amorphous La0.8As0.2O1.7 on GaN; ML-r2SCAN with hybrid band edges (remark: a learned potential made the glass; this method failed a lab check); electron barrier: 1.86 eV
HfSi₂ (021) [Cmcm]/K₂O (111) [Fm3̄m] interface; ML-r2SCAN+rVV10 with HSE06 band edges (remark: this method failed a lab check); electron barrier: 2.53 eV
TiLi₃ in P6₃/mmc; ML-r²SCAN; plasma frequency: 2.75 eV
PtPbO₄ in P3̄m1, temperature: 300; ML-r2SCAN+rVV10; mean lattice thermal conductivity with one isotope of each element at 300 K by the Boltzmann equation in r2SCAN: 29.5 W/(m K)
amorphous Ge₀.₆₈As₀.₃₂; ML-r2SCAN+rVV10 (remark: a learned potential made the glass); density: 5.19 g/cm³
EuSi(PO₄)₂ in C2/m; ML-r²SCAN; estimated band gap: 1.27 eV
amorphous Ga₀.₁₉Si₀.₁₉Sb₀.₁₃Se₀.₄₉; ML-HSE (remark: a learned potential made the glass); estimated gap without tail states: 2.06 eV
W(110) on Hf-ended SrHfO3(010) (orthorhombic perovskite structure); ML-r2SCAN+rVV10 with HSE06 band edges; electron barrier: 2.07 eV
amorphous Al₀.₆₅Si₀.₂₃Zr₀.₁₂O₁.₆₇₅; ML-r2SCAN with HSE06's shift (remark: a learned potential made the glass; this method failed a lab check); estimated Tauc gap: 5.69 eV
(0001) Ta₂Co₆B surface in P6/mmm; ML-r²SCAN; work function: 4.81 eV
amorphous Zr80Ba20 oxide; ML-r²SCAN (remark: a learned potential made the glass); static dielectric constant: 20.7
Ca₈Sb₃PBr₄ in R3̄m; ML-r2SCAN+rVV10; mean electron effective mass: 0.48 m_e
amorphous SiAlBaOxNy (Si:Al:Ba = 54:36:10, O:N = 70:30); ML-r2SCAN+rVV10 (remark: a learned potential made the glass); density: 3.16 g/cm³
magnesia in Fm3̄m, iron substituting for magnesium; ML-r2SCAN with HSE06 band edges (remark: further charges may be stable); transition level above valence band (+1/0): 3.38 eV
Cu2In2Te3S in C2, Cu vacancy; ML-DD-RSH-CAM (remark: further charges may be stable); transition level above valence band (0/-1): 0.00 eV
LaHfSn3 in P63/mmc, (10-10) surface; ML-r²SCAN; surface energy: 0.84 J/m2
IrSi (010) [Pnma] grown on SnO₂ (101) [P4₂/mnm]; ML-r2SCAN+rVV10 (remark: this method failed a lab check); work of separation: 2.57 J/m²
tetrafluorosilane in I4/mmm; ML-r2SCAN and r2SCAN+rVV10; electronic permittivity: 1.89
amorphous Zn39Si36W18Ga7 oxide; ML-r2SCAN+rVV10 (remark: a learned potential made the glass); Young's modulus: 59 GPa
CaPtH₂Cl₈ in Pc; ML-r2SCAN+rVV10; hole mass: 5.0 m_e
amorphous Ge25Te54S21; ML-r2SCAN+rVV10 (remark: a learned potential made the glass); Young's modulus: 19.4 GPa
Ca2SeF2 in I4/mmm; ML-r²SCAN; electronic permittivity: 3.88
SrSc₂As₂O₇ in R32; ML-r²SCAN; hole mass: 4.6 m_e
junction between β-Al₀.₇₅In₀.₅Ga₀.₇₅O₃ and β-Ga₂O₃, (010) orientation, at the in-plane lattice constant of β-Al₀.₅Ga₁.₅O₃; an ML model of a dielectric-dependent hybrid + spin-orbit coupling (remark: this method failed a lab check); electron barrier from the first layer into the second: 0.09 eV
(100) As₂SeTe₂ surface in P2₁/c, from the bulk band edges; ML-r2SCAN+rVV10; ionization energy: 5.02 eV
amorphous Ni₀.₇₃B₀.₀₈P₀.₁₉; ML-r²SCAN (remark: a learned potential made the glass; the modulus is about 15% above a fully relaxed glass's); Young's modulus: 123 GPa
(010) nickel aluminum oxide surface in Cm; ML-r2SCAN+U; surface energy: 1.99 J/m2
Zr4CuGa3 in Pmm2; ML-r²SCAN (remark: without LO-TO splitting); highest zone-center phonon frequency: 254 cm-1
PtGeTe (2L); ML-r2SCAN+rVV10 (remark: this method failed a lab check); work of separation: 0.471 J/m²
Sr2PtSnO6 in P21/c, Sn vacancy, in the growth that favours it most; ML-r2SCAN with HSE06 band edges (remark: further charges may be stable); formation energy with Fermi level in mid gap: 3.91 eV
LaCu₂ (101̄0) [P6/mmm]/Rb₂S₅ (001) [P2₁2₁2₁] interface; ML-r2SCAN+rVV10 with HSE06 band edges (remark: this method failed a lab check); electron barrier: 1.05 eV
C₁₀H₁₈HgF₃NO₃PS in P1̄; ML-r2SCAN+rVV10; mean electron effective mass: 3.7 m_e